These calculated values have been blurred a little, so none is exact.

The entry for diffusion of the $\mathrm{S_{O}}$-$\mathrm{V_{O}}$ complex in polar orthorhombic hafnium(IV) oxide (q=+2) records the approximate HSE06 hybrid DFT E$_{m}$ along [0 0 1] as 1.7 eV.
As for diffusion of the $\mathrm{Cl_{O}}$-$\mathrm{V_{O}}$ complex in tetragonal tin(II) oxide (q=+3) (remark: The lowest form's or the saddle's largest moves, in the smaller cell and then in HSE06, add up to over 0.8 Å, so HSE06's value is less sure), the E$_{m}$ in the (0 0 1) plane with approximate r2SCAN meta-GGA comes out at 1.2 eV.
The table lists the approximate HSE06 hybrid DFT E$_{m}$ in the (0 1 0) plane for $\mathrm{H_{i}}$ diffusion in orthorhombic yttrium(III) fluoride (q=+1) as 0.7 eV.
Our approximate HSE06 hybrid DFT estimate of the E$_{m}$ along [0 1 0] for diffusion of the $\mathrm{Zr_{Al}}$-$\mathrm{V_{Al}}$ complex in θ-aluminum(III) oxide (q=-2) is about 2.3 eV.
In the approximate r2SCAN meta-GGA description of $\mathrm{Sb_{i}}$ diffusion in corundum aluminum(III) oxide (q=-1) (remark: In r2SCAN a form with the displaced host atom further from the guest, or the host further rearranged, lies up to 0.2 eV below the lowest compact form), the E$_{m}$ (3D) is 1.69 eV.
Entry for $\mathrm{Cr_{i}}$ diffusion in ordered zincblende Si$_{0.5}$Ge$_{0.5}$ (q=+1, unpaired electrons: 5): approximate HSE06 hybrid DFT E$_{m}$ (3D) = about 0.7 eV.
The value we adopt for the approximate r2SCAN meta-GGA E$_{m}$ along [0 0 1] of vanadium migration by the interstitial mechanism in GeO2 (P42/mnm, rutile, charge +3, unpaired electrons: 2) is 0.47 eV.
Within the approximate HSE06 hybrid DFT approximation, the E$_{m}$ (3D) for Zr migration by the interstitial mechanism in Sc2O3 (Ia-3, bixbyite, charge +4) takes the value 2.3 eV.
The approximate r2SCAN meta-GGA value of the E$_{m}$ along [0 0 1] for Cu migration by the interstitial mechanism in TiO2 (P42/mnm, rutile, charge +2, unpaired electrons: 1) is about 0.16 eV.
